Machine-learning estimates, not calculations

C [Fd-3m], P on C's site next to interstitial Be
functional: ML-DFT-HSE06
remark: shallow levels aren't counted
transition level above valence band (+1/0): 4.14 eV

wurtzite GaN [P63mc], interstitial Co next to interstitial F
functional: surrogate DFT-HSE06
remark: shallow levels aren't counted
transition level above valence band (+2/+1): 0.61 eV